# Neural-network predictions for real and hypothetical materials (not first-principles results)

We ran ML-r2SCAN meta-GGA on MgAs2 [Pnnm] (at 300 K) and found that its lattice thermal conductivity without isotope scattering is 8.1 W/m-K.
When MgAl3SiAs5 [C222_1] (temperature: 300) is calculated with ML-r2SCAN meta-GGA, the direction-averaged phonon thermal conductivity of the isotopically pure crystal at room temperature from the Boltzmann transport equation with r2SCAN is 34 W/m-K.
When NaTaCu4Te4Au2 [P-1] is calculated with ML-r2SCAN meta-GGA, the direction-averaged phonon thermal conductivity of the isotopically pure crystal at room temperature from the Boltzmann transport equation with r2SCAN is 0.49 W/m-K.
We ran ML-r2SCAN meta-GGA on GeAs2 [Pnma] (temperature: 300) and found that its direction-averaged phonon thermal conductivity of the isotopically pure crystal at room temperature from the Boltzmann transport equation with r2SCAN is 13.0 W/m-K.
We ran ML-r²SCAN+rVV10 on Y3MnGaS7 [P6_3] and found that its direction-averaged phonon thermal conductivity of the isotopically pure crystal at room temperature from the Boltzmann transport equation with r2SCAN is 1.92 W/m-K.
We ran ML-r2SCAN meta-GGA on Sr2Ag(BO3)2 [C2/m] (at 300 K) and found that its lattice thermal conductivity without isotope scattering is 2.67 W/m-K.
We ran ML-r2SCAN meta-GGA on BaNd2ZnO5 [I4/mcm] (at 300 K) and found that its lattice thermal conductivity without isotope scattering is 3.03 W/m-K.
We ran ML-r²SCAN+rVV10 on CeOSe [Cm] (temperature: 300) and found that its direction-averaged phonon thermal conductivity of the isotopically pure crystal at room temperature from the Boltzmann transport equation with r2SCAN is 5.1 W/m-K.